Values estimated by a neural network for real and hypothetical materials (not simulated directly)

formula	symmetry	system	functional	remark	result
junction between GaAs₀.₈₇₅Sb₀.₁₂₅ and Hg₀.₃₁₂₅Mg₀.₆₈₇₅S (substrate: GaAs(110))	-	-	ML-HSE06 + SOC	this method failed a lab check	hole barrier from the first layer into the second 1.8 eV
junction between Y₀.₅Bi₀.₅InO₃ and PbZr₀.₅Ti₀.₅O₃ (substrate: LaAl₀.₂₅Sc₀.₇₅O₃(001))	-	-	an ML model of a dielectric-dependent hybrid + SOC	this method failed a lab check	hole barrier from the first layer into the second -0.1 eV
film of Rh(100) on Ba₅Nb₄O₁₅(0001)	-	-	ML-r2SCAN+rVV10 with HSE06 band edges	this method failed a lab check	electron barrier 0.5 eV
BN	P6₃/mmc	C_B defect	ML-HSE06 hybrid DFT	further charges may be stable	transition level above valence band (+1/0) 3.5 eV
HgF₂(100) grown on Li₂S(110)	-	-	ML-r2SCAN+rVV10	this method failed a lab check	work of separation 2.1 J/m²
BaYbSi₄N₇	P6₃mc	-	ML-r2SCAN meta-GGA	without LO-TO splitting	top optical phonon 1059 cm-1
K₂LiGeF₆	P2₁/c	-	ML-r2SCAN+U	-	shear modulus 20 GPa
ML antimonene/Pb(100) interface	-	-	ML-r2SCAN+rVV10	-	unrelaxed work of separation 0.4 J/m²